Output of a DFT surrogate (not first-principles results)

formula	symmetry	theory	bulk modulus [GPa]
tetragonal Nb2Ir3Si	P4/nmm, #129	ML-r²SCAN	284
monoclinic ScCsC6Te2	P2_1/m, #11	ML-r²SCAN	46.9
orthorhombic Ga3Nb8TiC6	Cmcm, #63	ML-r²SCAN	217
cubic AlFeOs2	Fm-3m, #225	ML-r²SCAN	273